Values estimated by a neural network for real and hypothetical materials (not calculations).

Compound	Symmetry	Functional	Electron band mass [m_0]
ScMn3P4O12	Im-3	ML-r²SCAN+U	3.1
Nd2HPO2	Cmcm	ML-r2SCAN meta-GGA	0.59
Li5Mn6Fe7O27	C2	ML-r²SCAN+U	3.8
LaAgCu2F8	I-4	ML-r2SCAN meta-GGA	15.2
MgBrGa4·H2Ga	C2/c	ML-r2SCAN meta-GGA	0.274
SrCa2P2	P-3m1	ML-r2SCAN meta-GGA	0.70
Zn2HgGaO4	P-1	ML-r²SCAN+U	0.48
Cu2Ga2SeS3	C2	ML-r²SCAN+rVV10	0.162
CsAlGeO4	Pna2_1	ML-r2SCAN meta-GGA	0.44
Ge2OS3	P-6m2	ML-r²SCAN+rVV10	0.38
Ca3In2P4	Pnnm	ML-r2SCAN meta-GGA	0.30
Nd2V2W5O21	P222_1	ML-r²SCAN+U	5.2
Y12Fe2Co2Se3O21	I4/mmm	ML-r2SCAN meta-GGA	6.1
CsDyS4	P4_2mc	ML-r²SCAN+rVV10	0.62
In4TiSe4	I-42m	ML-r2SCAN meta-GGA	1.30
SrBi2F8	C2/m	ML-r2SCAN meta-GGA	1.23
Sc7AlPAu35S29	P1	ML-r2SCAN meta-GGA	0.73
K3Ce2NpTe6	C2/m	ML-r²SCAN+rVV10	12.9
Li2Mg12ScAlO16	P4/mmm	ML-r²SCAN+rVV10	0.47
Ga3O2F4	Cmmm	ML-r²SCAN+U	0.47
C16H17NO6	P1	ML-r²SCAN+rVV10	8.7
Gd3CF5	C2/c	ML-r²SCAN+rVV10	5.3
K2Mg2Si2O7	P-31m	ML-r2SCAN meta-GGA	0.44
TlAcSeS	R3m	ML-r²SCAN+rVV10	0.99